Within ML-r2SCAN+rVV10 with HSE06 band edges, the cubic LiF(100)/monoclinic ZnSiO$_3$(110) heterojunction is found to have a valence band offset of LiF with respect to ZnSiO$_3$ of -1.53 eV.
Within ML-r2SCAN+rVV10 with HSE06 band edges, the orthorhombic InS(100)/cubic ZnGa$_2$O$_4$(110) heterojunction is found to have a valence band offset of InS with respect to ZnGa$_2$O$_4$ of 1.59 eV.
F-43m SiC(110) on F-43m ZnTe(110) was studied in ML-r2SCAN+rVV10 with HSE06 band edges, where its valence band offset of SiC with respect to ZnTe equals -0.81 eV.
Within ML-r2SCAN+rVV10 with HSE06 band edges, the cubic BaZrO$_3$(110)/cubic BeSe(110) heterojunction is found to have a valence band offset of BaZrO$_3$ with respect to BeSe of -2.58 eV.
Within ML-r2SCAN+rVV10 with HSE06 band edges, the cubic InAs(110)/tetragonal CuPN$_2$(110) heterojunction is found to have a valence band offset of InAs with respect to CuPN$_2$ of 0.58 eV.
Within ML-r2SCAN+rVV10 with HSE06 band edges, the cubic MgSe(100)/cubic InP(110) heterojunction is found to have a valence band offset of MgSe with respect to InP of -0.63 eV.
Within ML-r2SCAN+rVV10 with HSE06 band edges, the cubic Bi$_4$Si$_3$O$_{12}$(100)/cubic ZnS(110) heterojunction is found to have a valence band offset of Bi$_4$Si$_3$O$_{12}$ with respect to ZnS of -1.22 eV.
Within ML-r2SCAN+rVV10 with HSE06 band edges, the tetragonal InPS$_4$(100)/cubic MgO(100) heterojunction is found to have a valence band offset of InPS$_4$ with respect to MgO of -0.97 eV.